Estimates from a network trained on simulations for known or invented materials (not calculations).

With ML-DD-RSH-CAM, we obtain for Rb on Ba's site in BaZrN2 in P4/nmm (remark: further charges may be stable) a (0/-) defect level above the top of the valence band of 0.24 eV.
Calculations on Ge2SeO in R3m with ML-HSE06 yield an estimated band-gap energy of 1.35 eV.